Machine-learning estimates, not calculations

At the ML-predicted r²SCAN+rVV10 level, Ru(0001) on top of NaInSe2(01-12) (remark: this method failed a lab check: work of separation) shows a work of separation W_sep of 2 J m-2.
At the ML-predicted r²SCAN+rVV10 level, Ta5Ge3(101) on top of HoHg(110) shows a work of separation W_sep of 2.9 J m-2.
At the ML-predicted r²SCAN+rVV10 level, FeRh(110) on top of ScAl3(100) shows a work of separation W_sep of 3.7 J m-2.
At the ML-predicted r²SCAN+rVV10 level, Cmc21 Mg2PN3(100) on C2/c SrGa4O7(100) shows a work of separation W_sep of 1.9 J m-2.
At the ML-predicted r²SCAN+rVV10 level, Li(110) on top of Fe2P-type Pd2Si(0001) (remark: this method has passed no lab check, and failed one on pairs that react) shows a work of separation W_sep of 2.3 J m-2.
At the ML-predicted r²SCAN+rVV10 level, Mo(111) on top of Ti6O(0001) shows a work of separation W_sep of 4.8 J m-2.
At the ML-predicted r²SCAN+rVV10 level, Immm V3B4(110) on P63/mmc Lu(0001) shows a work of separation W_sep of 3.9 J m-2.
According to ML-predicted r²SCAN+rVV10, Cu3TaSe4(110) on top of CaZrO3(100) has a work of separation W_sep of 0.9 J m-2.
At the ML-predicted r²SCAN+rVV10 level, MnO2(100) on top of Ba3TiS5(001) shows a work of separation W_sep of 1.2 J m-2.
At the ML-predicted r²SCAN+rVV10 level, Pm-3m ThRh3(111) on Cmcm YSi(010) shows a work of separation W_sep of 2.8 J m-2.
According to ML-predicted r²SCAN+rVV10, Sr(10-11) on top of WC(10-10) has a work of separation W_sep of 2.6 J m-2.
At the ML-predicted r²SCAN+rVV10 level, Zn2SnO4(100) [spinel (110)] on top of Te(10-10) shows a work of separation W_sep of 0.7 J m-2.